Machine-learning estimates, not calculations

According to estimated r²SCAN+rVV10, the cubic vanadium dihydride (111)/orthorhombic BiTi8O7(010) interface has a work of separation of 1.88 J m⁻².
According to estimated r²SCAN+rVV10, the orthorhombic dinickel germanide (101)/orthorhombic BiTi8O7(010) interface has a work of separation of 2.38 J m⁻².
According to estimated r²SCAN+rVV10, the β-Mn-type Mo3Al2C(110)/bcc sodium(110) interface has a work of separation of 1.35 J m⁻².
According to estimated r²SCAN+rVV10, Cmcm ScGe(010) on R-3m Th3N4(0001) (remark: this method failed a lab check: work of separation) has a work of separation of 1.53 J m⁻².
According to estimated r²SCAN+rVV10, the hexagonal titanium(0001)/tetragonal bismuth oxyfluoride (001) interface (remark: this method failed a lab check: work of separation) has a work of separation of 2.55 J m⁻².
At the estimated r²SCAN+rVV10 level, I222 Ag2BaSnSe4(010) on Immm Sr2PdO3(001) shows a work of separation of 0.35 J m⁻².
According to estimated r²SCAN+rVV10, the α-Ti2Se(010)/rhombohedral aluminum carbide (0001) interface (remark: this method failed a lab check: work of separation) has a work of separation of 1.78 J m⁻².
At the estimated r²SCAN+rVV10 level, the orthorhombic Rb2PtS2(001)/hexagonal cadmium selenide (11-20) interface shows a work of separation of 0.33 J m⁻².
According to estimated r²SCAN+rVV10, the hexagonal SrCuAs(10-10)/rock-salt lithium fluoride (100) interface has a work of separation of 0.28 J m⁻².
At the estimated r²SCAN+rVV10 level, the cubic LaRu2(111)/cubic Li2AgSb(110) interface (remark: this method failed a lab check: work of separation) shows a work of separation of 1.69 J m⁻².
At the estimated r²SCAN+rVV10 level, R-3m LiCoO2(10-14) on I-4 Cu2ZnSnS4(001) shows a work of separation of 0.9 J m⁻².
At the estimated r²SCAN+rVV10 level, the L10 platinum manganese (110)/hexagonal NbAu2(10-10) interface shows a work of separation of 4.09 J m⁻².
At the estimated r²SCAN+rVV10 level, antimony(0001) bonded to ζ-Fe2N-type dimolybdenum carbide (101) (remark: this method has passed no lab check, and failed one on pairs that react) shows a work of separation of 1.99 J m⁻².
At the estimated r²SCAN+rVV10 level, the orthorhombic Ru5Si3(010)/tetragonal dicobalt boride (101) interface shows a work of separation of 4.22 J m⁻².
According to estimated r²SCAN+rVV10, Fm-3m Ca(111) on Cmcm HfTe5(010) has a work of separation of 1.89 J m⁻².
According to estimated r²SCAN+rVV10, P63/mmc NiAs(10-10) on P42/mnm IrO2(100) has a work of separation of 1.91 J m⁻².